Estimated by a model fitted to DFT

With ML-estimated r2SCAN, we obtain for S migration by the vacancy mechanism in ZrO2 (space group P42/nmc) (tetragonal, on O's site, paired with a vacancy of O, charge 0) a migration barrier of 2.35 eV.